Surrogate-model predictions

At the ML-predicted DFT-HSE06 level, B on W's site next to In on W's site in 2H-WS2 (space group P63/mmc) (remark: shallow levels aren't counted) shows a transition level above valence band (-2/-3) of 1.13 eV.
According to ML-DFT-HSE06, B on Sr's site next to S on O's site in tetragonal SrTiO3 (space group I4/mcm) has a binding energy (positive if they attract) (between neutral defects) of 0.82 eV.
At the surrogate DFT-HSE06 level, the N–As complex (N_O–As_O) in wurtzite beryllia (space group P6_3mc) shows a binding energy (positive if they attract) (As_O(0) + N_O(0) → As_O–N_O(0)) of 1.76 eV.
According to ML-estimated DFT-r2SCAN, Ga migration by the interstitial mechanism in ZrO2 (space group P42/nmc) (tetragonal, charge +1) has a migration barrier of 1.58 eV.
According to surrogate DFT-HSE06, N on Si's site next to S on C's site in 4H-SiC (space group P63mc) has a binding energy (positive if they attract) (N_Si(+1) + S_C(+2) → N_Si–S_C(+3)) of -0.47 eV.
At the estimated DFT-HSE06 level, the Mo–Ge complex (Mo_Si–Ge_Si) in sinoite (disilicon dinitride oxide) (remark: shallow levels aren't counted) shows a transition level above valence band (+2/+1) of 1.44 eV.
At the surrogate DFT-HSE06 level, the Sr–Be complex (Sr_Hf–Be_Hf) in ferroelectric orthorhombic hafnium dioxide (remark: shallow levels aren't counted) shows a transition level above valence band (-2/-4) of 2.23 eV.
At the ML-estimated DFT-HSE06 level, C on Si's site next to Na on Si's site in β-Si3N4 (space group P63/m) (remark: shallow levels aren't counted) shows a transition level above valence band (-3/-5) of 5.35 eV.
At the ML-predicted DFT-HSE06 level, the Mn–I complex (Mn_i–I_O) in rutile stannic oxide (space group P4_2/mnm) shows a binding energy (positive if they attract) (Fermi level at the conduction band's bottom) of 0.21 eV.
At the surrogate DFT-HSE06 level, the Be–N complex (Be_i–N_C) in diamond (carbon) shows a binding energy (positive if they attract) (N_C(0) + Be_i(+1) → N_C–Be_i(+1)) of 2.28 eV.
According to ML-predicted DFT-HSE06, the Sn–K complex (Sn_In–K_In) in zincblende indium(III) phosphide (space group F-43m) (remark: shallow levels aren't counted) has a transition level above valence band (0/-1) of 0.35 eV.
According to ML-estimated DFT-HSE06, the Si–Sc complex (Si_Zn–Sc_Zn) in indium gallium zinc oxide (space group P2/m) (ordered alloy structure) has a binding energy (positive if they attract) (Fermi level at the conduction band's bottom) of -0.5 eV.
At the ML-predicted DFT-HSE06 level, the Zn–P complex (Zn_Al–P_N) in wurtzite aluminium nitride (space group P6_3mc) shows a binding energy (positive if they attract) (between neutral defects) of 1.25 eV.
According to surrogate DFT-HSE06, the N–Cu complex (N_i–Cu_i) in wurtzite gallium(III) nitride (space group P6_3mc) (remark: shallow levels aren't counted) has a transition level below conduction band (+2/+1) of 2.1 eV.
According to ML-estimated DFT-HSE06, C on S's site next to interstitial vanadium (V, which isn't a vacancy) in zinc-blende ZnS (space group F-43m) has a binding energy (positive if they attract) (C_S(-1) + vanadium_i(+1) → C_S–vanadium_i(0)) of 2.46 eV.
According to ML-predicted DFT-HSE06, the Na–Ba complex (Na_i–Ba_Ge) in alpha-germanium has a binding energy (positive if they attract) (Fermi level at mid-gap) of 0.52 eV.